| Crystal | Theory | Remark | per-atom formation energy [eV atom⁻¹] |
|---|---|---|---|
| amorphous Ti68Hf28Ca4 oxide | ML-r²SCAN+rVV10 | a learned potential made the glass | -3.44 |
| amorphous nickel-lanthanum-phosphorus (59 at.% Ni, 5 at.% La and 36 at.% P) | ML-r²SCAN | a learned potential made the glass | -0.52 |
| amorphous La-Ti-Si-O (cation ratio La:Ti:Si = 69:16:15) | ML-r²SCAN+rVV10 | a learned potential made the glass | -3.61 |
| amorphous Hf18.6Al18.6O57.7N5 | ML-r²SCAN+rVV10 | a learned potential made the glass | -3.32 |
| amorphous gallium-germanium-selenium (31 at.% Ga, 14 at.% Ge and 55 at.% Se) | ML-r²SCAN+rVV10 | a learned potential made the glass | -0.46 |
| amorphous Si76La13B11 oxynitride with 20% N | ML-r²SCAN+rVV10 | a learned potential made the glass | -2.60 |
| amorphous tungsten-titanium-boron (58 at.% W, 4 at.% Ti and 38 at.% B) | ML-r²SCAN | a learned potential made the glass | 0.00 |
| amorphous Ti-Ta-Si-O (cation ratio Ti:Ta:Si = 73:20:7) | ML-r²SCAN+rVV10 | a learned potential made the glass | -3.20 |
| amorphous nickel-boron-nitrogen (89 at.% Ni, 4 at.% B and 7 at.% N) | ML-r²SCAN | a learned potential made the glass | 0.12 |
| amorphous La-Hf-Zr-O (cation ratio La:Hf:Zr = 38:33:29) | ML-r²SCAN+rVV10 | a learned potential made the glass | -3.75 |
| amorphous Mg/B-doped SiO2 (13 cation % Mg and 11 cation % B) | ML-r²SCAN+rVV10 | a learned potential made the glass | -2.91 |
| amorphous Hf52Zr34Sc14 oxynitride with 26% N | ML-r²SCAN+rVV10 | a learned potential made the glass | -3.17 |